Calculated results with some random noise added

monoclinic HfO2, 1NN complex of substitutional La on the Hf site with Y substituting for Hf by approximate HSE06 => complex binding energy with E_F at mid-gap -0.2 eV